Ge4 K3 Li1 (Pnma); ML-r2SCAN shifted to the HSE06 gap; static refractive index n(0): 2.80
KLiNiP2 (Cmcm); ML-r2SCAN shifted to the HSE06 gap; static refractive index n(0): 2.95
Co1 Ga1 Gd1 O4 (I4mm); ML-r2SCAN+U shifted to the HSE06 gap; static refractive index n(0): 2.05
Ni9 O10 Ra1 (C2/m); ML-r2SCAN shifted to the HSE06 gap; static refractive index n(0): 2.17